A fitted model's guesses for known or invented materials (not first-principles results)

hexagonal Nb2AlC (0001)/trigonal Te (10-10) interface; ML-r2SCAN+rVV10 (remark: this method failed a lab check); work of separation 3.26 J m-2
Si/Al0.1875Ga0.8125As0.1875P0.8125, strained to AlP (001); ML-HSE06 with spin–orbit coupling (remark: this method failed a lab check); E_v(first layer) - E_v(second layer) 0.17 eV